- C12H8Br2CoN4 (space group Pnnm, No. 58): ML-r²SCAN electronic permittivity by r2SCAN 3.2
- AuRbSiS3 (space group C2/m, No. 12): ML-HSE electronic permittivity 4.1
- dipraseodymium trioxide (Pr2O3) (space group C2/m, No. 12): ML-HSE06, on the structure from r2SCAN electronic permittivity in HSE06 4.1
- Ca2PbSnSi2O10 (space group P21): ML-r²SCAN electronic permittivity by r2SCAN 3.5